# Approximate values from a learned model for possibly hypothetical materials (not simulated directly)

an ML model of the study of adsorption in HSE06+D4 (starting from r2SCAN's structures) run on YMg2Sn (P4/mmm, No. 123), (001) face finished: HSE06-D4 Ead of N = -1.37 eV